- TaTe$_{3}$ [Cmcm, #63]: ML-DFT (r2SCAN) interband ε2 (0.5 eV) 21
- YPdMg$_{3}$ [P2$_{1}$/m, #11]: ML-DFT (r2SCAN) interband ε2 (0.5 eV) 90
- LaInSeP [R3m, #160]: ML-DFT (r2SCAN) interband ε2 (0.5 eV) 3.2
- MnGa$_{2}$IrRu$_{4}$C$_{2}$ [R3, #146]: ML-DFT (r2SCAN) interband ε2 (0.5 eV) 48
- MnZnAl [Imma]: ML-DFT (r2SCAN) interband ε2 (0.5 eV) 57
- Nb$_{3}$Y [P4/mmm, #123]: ML-DFT (r2SCAN) interband ε2 (0.5 eV) 86
- Y4MgIr3 [Pmmm]: ML-DFT (r2SCAN) interband ε2 (0.5 eV) 67
- LaAgTe [P4/nmm]: ML-r2SCAN+rVV10 interband ε2 (0.5 eV) 20